Properties predicted by machine learning for possibly hypothetical materials.

| formula | theory | remark | energy of formation ΔEf [eV per atom] |
|---|---|---|---|
| amorphous Ta58La42 oxide | ML-r²SCAN+rVV10 | a learned potential made the glass | -3.39 |
| amorphous Sn58Ga24In18 oxide | ML-r²SCAN+rVV10 | a learned potential made the glass | -1.80 |
| amorphous W76B9Fe15 | ML-r²SCAN | a learned potential made the glass | 0.31 |
| glassy In0.69La0.31O1.5 | ML-r²SCAN+rVV10 | a learned potential made the glass | -2.38 |
| glassy La0.44Hf0.42Si0.14O1.78 | ML-r²SCAN+rVV10 | a learned potential made the glass | -3.67 |
| glassy Ta0.76La0.24O2.26 | ML-r²SCAN+rVV10 | a learned potential made the glass | -3.23 |
| a-Ni0.36Ta0.27Co0.23Fe0.14 | ML-r²SCAN | a learned potential made the glass | -0.02 |
| amorphous Ge28Sb19S53 | ML-r²SCAN+rVV10 | a learned potential made the glass | -0.18 |